Surrogate-model predictions

Crystal  Symmetry  System  Method  Remark  Result
HZO  Pc  Mn–vacancy defect pair (Mn_Zr–V_Zr), chemically ordered alloy  ML-predicted DFT-HSE06  -  binding energy of the complex ((Mn_Zr-V_Zr)⁻⁷ from Mn_Zr⁻³ + V_Zr⁻⁴, isolated defects minus complex) -1.41 eV
wurtzite GaN  P63mc  Sc on Ga's site next to Ti on Ga's site  surrogate DFT-HSE06  -  binding energy of the complex ((Sc_Ga-Ti_Ga)⁰ from Sc_Ga⁰ + Ti_Ga⁰, isolated defects minus complex) 0.13 eV
rock-salt tantalum carbide  -  C-vacancy-assisted migration of C-site Mo  ML-predicted DFT-r2SCAN  -  migration barrier 4.2 eV
monoclinic hafnium oxide  -  Nb–Ti defect pair (Nb_Hf–Ti_Hf)  surrogate DFT-HSE06  -  binding energy of the complex (neutral pair from neutral constituents, isolated defects minus complex) 0.35 eV
sinoite (disilicon dinitride oxide)  -  Lu–vacancy defect pair (Lu_Si–V_N)  ML-estimated DFT-HSE06  shallow levels aren't counted  (+2/0) level relative to the valence band maximum 1.14 eV
fluorite-type cobalt disilicide  -  Si-vacancy-assisted migration of Si-site Mo  ML-predicted DFT-r2SCAN  -  migration barrier 2.15 eV
monoclinic zirconia  -  Sc hopping between interstitial positions, charge state +3  ML-estimated DFT-HSE06  -  migration barrier 2.2 eV
alpha-alumina  -  Ag–Ag defect pair (Ag_Al–Ag_Al)  surrogate DFT-HSE06  -  binding energy of the complex (Fermi level at the valence band maximum, isolated defects minus complex) -0.1 eV
bixbyite yttrium oxide  -  Cd hopping between interstitial positions, charge state +2  estimated DFT-HSE06  -  migration barrier 1.11 eV
quartz (silica)  P3221  Sr–vacancy defect pair (Sr_Si–V_Si)  ML-estimated DFT-HSE06  -  binding energy of the complex ((Sr_Si-V_Si)⁻² from Sr_Si⁻² + V_Si⁰, isolated defects minus complex) 3.59 eV
molybdenite (molybdenum disulfide)  P63/mmc  Re–Si defect pair (Re_Mo–Si_Mo)  ML-predicted DFT-HSE06  shallow levels aren't counted  (0/-1) level relative to the valence band maximum 0.34 eV
beta-silicon nitride  -  S–Zr defect pair (S_N–Zr_Si)  ML-estimated DFT-HSE06  -  binding energy of the complex ((S_N-Zr_Si)⁺¹ from S_N⁺¹ + Zr_Si⁰, isolated defects minus complex) 0.17 eV
β-gallium oxide  -  Co hopping between interstitial positions, charge state +2  estimated DFT-r2SCAN  -  migration barrier 0.31 eV
4H-SiC  P63mc  Cl on C's site next to S on C's site  ML-estimated DFT-HSE06  -  binding energy of the complex ((Cl_C-S_C)⁰ from Cl_C⁰ + S_C⁰, isolated defects minus complex) 0.72 eV
gallium arsenide  -  Cu–Cl defect pair (Cu_Ga–Cl_i)  ML-predicted DFT-HSE06  -  binding energy of the complex ((Cu_Ga-Cl_i)⁻¹ from Cu_Ga⁻² + Cl_i⁺¹, isolated defects minus complex) 1.13 eV
bixbyite In2O3  Ia-3  As on In's site next to interstitial Mn  ML-predicted DFT-HSE06  -  binding energy of the complex ((As_In-Mn_i)⁺¹ from As_In⁰ + Mn_i⁺¹, isolated defects minus complex) 1.25 eV
InGaZnO4  P2/m  Ba on Zn's site next to a vacancy of In, an ordered alloy  surrogate DFT-HSE06  -  binding energy of the complex (Fermi level at the conduction band minimum, isolated defects minus complex) 0.62 eV
ZnTe  F-43m  Ru migration by the interstitial mechanism, zinc-blende, charge +1  surrogate DFT-r2SCAN  -  migration barrier 0.7 eV
zinc oxide  -  vanadium hopping between interstitial positions, charge state +1  ML-estimated DFT-r2SCAN  -  migration barrier 0.98 eV
hafnon (hafnium silicate)  -  Na–Ti defect pair (Na_Si–Ti_Hf)  ML-predicted DFT-HSE06  -  binding energy of the complex ((Na_Si-Ti_Hf)⁺¹ from Na_Si⁺¹ + Ti_Hf⁰, isolated defects minus complex) 0.96 eV
gallium antimonide  -  B hopping between interstitial positions, charge state -1  ML-predicted DFT-r2SCAN  -  migration barrier 0.71 eV
carbon  Fd-3m  vacancy–K defect pair (V_C–K_i)  surrogate DFT-HSE06  shallow levels aren't counted  (0/-1) level's depth below the conduction band minimum 2.84 eV
SnO2  P42/mnm  W migration by the interstitial mechanism, rutile, charge +4  surrogate DFT-r2SCAN  -  migration barrier 1.55 eV
rhombohedral lanthanum aluminate  R-3c  B–Fe defect pair (B_Al–Fe_Al)  ML-DFT-HSE06  -  binding energy of the complex ((B_Al-Fe_Al)⁻¹ from B_Al⁰ + Fe_Al⁻¹, isolated defects minus complex) 0.2 eV